Within ML-r2SCAN meta-GGA, the sodium oxide(0 1 1) surface (Pnma) is found to have a surface energy of 0.51 J/m^2.